{"formula": "Ir2ZnPt4Cu", "sg": "P4mm", "xc": "ML-r2SCAN", "transport spin polarisation [%]": 7}
{"formula": "Fe3IrSi8", "sg": "P2/m", "xc": "ML-r2SCAN", "transport spin polarisation [%]": 16}
{"formula": "Ti2Pd5Ir", "sg": "C2/m", "xc": "ML-r2SCAN", "transport spin polarisation [%]": 6}
{"formula": "MoMnIrGa", "sg": "F-43m", "xc": "ML-r2SCAN", "transport spin polarisation [%]": 44}
{"formula": "Ti6Fe3Ag3IBr", "sg": "R3m", "xc": "ML-r²SCAN+rVV10", "transport spin polarisation [%]": 16}
{"formula": "HfMn10Ge2", "sg": "Cmcm", "xc": "ML-r2SCAN", "transport spin polarisation [%]": 2}
{"formula": "PtAlCrO6", "sg": "P42nm", "xc": "ML-r2SCAN", "transport spin polarisation [%]": 100}
{"formula": "Mg3ZnCo2Si3", "sg": "P2", "xc": "ML-r2SCAN", "transport spin polarisation [%]": 23}
{"formula": "Mn2Te2S", "sg": "R3", "xc": "ML-r²SCAN+rVV10", "transport spin polarisation [%]": 99}
{"formula": "La8Co2In3", "sg": "C2/m", "xc": "ML-r2SCAN", "transport spin polarisation [%]": 1}
{"formula": "Ti15CdFe2Rh9", "sg": "I41/amd", "xc": "ML-r2SCAN", "transport spin polarisation [%]": 5}
{"formula": "Sr2Cu6As5", "sg": "I4/mmm", "xc": "ML-r2SCAN", "transport spin polarisation [%]": 9}
{"formula": "Fe2Au3", "sg": "C2/m", "xc": "ML-r2SCAN", "transport spin polarisation [%]": 64}
{"formula": "ZrNiAs", "sg": "P-6m2", "xc": "ML-r²SCAN+rVV10", "transport spin polarisation [%]": 12}
{"formula": "AgRu3", "sg": "R-3m", "xc": "ML-r2SCAN", "transport spin polarisation [%]": 4}
{"formula": "W3Mn3N", "sg": "Fd-3m", "xc": "ML-r2SCAN", "transport spin polarisation [%]": -7}
{"formula": "Mg3Zr9Co8", "sg": "Fm-3m", "xc": "ML-r2SCAN", "transport spin polarisation [%]": 15}
{"formula": "Ti6Mo6Pt", "sg": "P-3m1", "xc": "ML-r2SCAN", "transport spin polarisation [%]": 5}
{"formula": "Sr4RhMnO8", "sg": "Cmmm", "xc": "ML-r²SCAN+U", "transport spin polarisation [%]": -83}
{"formula": "Ni12Ga3Sn", "sg": "P4/mmm", "xc": "ML-r2SCAN", "transport spin polarisation [%]": 16}
{"formula": "CeHo9Co15Ge16", "sg": "I4/mcm", "xc": "ML-r2SCAN", "remark": "4f moments left out", "transport spin polarisation [%]": 13}
{"formula": "Ru7RhSi8", "sg": "Pm-3m", "xc": "ML-r2SCAN", "transport spin polarisation [%]": 15}
{"formula": "Cu2RuO3", "sg": "R-3m", "xc": "ML-r2SCAN", "transport spin polarisation [%]": -86}
{"formula": "Rb4UPu3S8", "sg": "Cmmm", "xc": "ML-r²SCAN+rVV10", "transport spin polarisation [%]": 100}
{"formula": "MnZn4", "sg": "I4/m", "xc": "ML-r2SCAN", "transport spin polarisation [%]": 48}
{"formula": "Tm6CoSb2", "sg": "P-62m", "xc": "ML-r²SCAN+rVV10", "remark": "4f moments left out", "transport spin polarisation [%]": 47}
{"formula": "MoCrNiCu", "sg": "Pmmm", "xc": "ML-r2SCAN", "transport spin polarisation [%]": -14}
{"formula": "TiTaCrRu", "sg": "P4mm", "xc": "ML-r2SCAN", "transport spin polarisation [%]": -34}
{"formula": "Zn5Ni6Sn4Ir3", "sg": "I4/mmm", "xc": "ML-r2SCAN", "transport spin polarisation [%]": 20}
{"formula": "ZrCrCoTe4", "sg": "R-3m", "xc": "ML-r²SCAN+rVV10", "transport spin polarisation [%]": 21}
{"formula": "BiNi2Al2", "sg": "I4/mmm", "xc": "ML-r2SCAN", "transport spin polarisation [%]": 13}
{"formula": "BaCo2F7", "sg": "Cmmm", "xc": "ML-r2SCAN", "transport spin polarisation [%]": -26}